Machine-learning estimates, not calculations

Compound, Functional, Remark, Ideal work of separation [J/m²]
Zr₅Ge₃(101̄0) deposited on silver aluminum selenide (110), ML-predicted r2SCAN+rVV10, this method failed a lab check: work of separation, 2.24
copper(111) deposited on manganese selenide (100), ML-predicted r2SCAN+rVV10, this method failed a lab check: work of separation, 1.28
lanthanum phosphide (100) deposited on copper antimony disulfide (001), ML-predicted r2SCAN+rVV10, -, 0.86
TmMg(100) deposited on Ta₅N₆(0001), ML-predicted r2SCAN+rVV10, -, 3.22
Pa-3 SrN2O6(110) on F-43m ScNiBi(110), ML-predicted r2SCAN+rVV10, -, 0.8
rhombohedral gallium oxide (0001) deposited on chromium nitride (100), ML-predicted r2SCAN+rVV10, -, 1.53
4H silicon carbide (0001)A deposited on SnF₃(111), ML-predicted r2SCAN+rVV10, -, 2.58
palladium diselenide (001) deposited on calcium selenide (100), ML-predicted r2SCAN+rVV10, -, 0.55
iron(100) deposited on Ge₂As₂Te₅(0001), ML-predicted r2SCAN+rVV10, this method failed a lab check: work of separation, 2.08
P4/mmm CuAu(101) on Pnma Cs2S(001), ML-predicted r2SCAN+rVV10, this method failed a lab check: work of separation, 0.7
Pmmn TaNi3(010) on Fm-3m HfC(100), ML-predicted r2SCAN+rVV10, -, 3.56
β-gallia-type alumina(100)/zirconium(0001) interface, ML-predicted r2SCAN+rVV10, this method failed a lab check: a work of adhesion's change between two substrates, 1.33
Cmcm ZrSi2(021) on P63/mmc Hf(10-11), ML-predicted r2SCAN+rVV10, -, 3.65
P63/mmc Mg(0001) on Cmcm KCuO2(110), ML-predicted r2SCAN+rVV10, this method failed a lab check: work of separation, 2.51
P213 ZrOS(110) on P-4m2 AlInAs2(112) [zincblende (110)], ML-predicted r2SCAN+rVV10, -, 1.42
tantalum dioxide (101) deposited on ScAl₃N₄(010) [wurtzite (11-20)], ML-predicted r2SCAN+rVV10, this method failed a lab check: work of separation, 3.01